# Approximate values from a learned model (not simulated directly)

We ran ML-r²SCAN+rVV10 on a Fe(110) contact to monolayer HfS2 and found that its energy per unit area to separate the interface into unrelaxed slabs is 1.65 J/m².